Machine-learning estimates, not calculations

1. P-3m1 Sb2Te(0001) on C2/m As2Te3(001): surrogate r2SCAN+rVV10 (remark: this method failed a lab check: work of separation) work of separation 0.32 J/m²